Values estimated by a neural network for materials that may not exist.

ML-r2SCAN+rVV10 predicts that amorphous 36.1Ta₂O₅–31.9P₂O₅–31.9ZrO₂ (mol%) (remark: a learned potential made the glass) has a ρ of 5.14 g cm⁻³. ML-r²SCAN predicts that Nb₇₈Cu₂₂ glass (remark: a learned potential made the glass) has a ρ of 8.37 g cm⁻³. ML-r2SCAN+rVV10 predicts that amorphous 74.1Al₂O₃–21.4SiO₂–4.5Ta₂O₅ (mol%) (remark: a learned potential made the glass) has a ρ of 3.45 g cm⁻³. ML-r2SCAN+rVV10 predicts that amorphous 90Al₂O₃–10Ta₂O₅ (mol%) (remark: a learned potential made the glass) has a ρ of 3.96 g cm⁻³. ML-r2SCAN+rVV10 gives amorphous 93.6SnO₂–3.2Al₂O₃–3.2B₂O₃ (mol%) (remark: a learned potential made the glass) a ρ of 6.26 g cm⁻³. ML-r2SCAN+rVV10 predicts that amorphous 58SiO₂–34HfO₂–8ZnO (mol%) (remark: a learned potential made the glass) has a ρ of 4.70 g cm⁻³. ML-r2SCAN+rVV10 predicts that amorphous Sb₂₉As₂₆S₃₁Se₁₄ (remark: a learned potential made the glass) has a ρ of 4.48 g cm⁻³. ML-r²SCAN gives amorphous Fe28B33Nb29Cr10 (remark: a learned potential made the glass) a ρ of 7.35 g cm⁻³.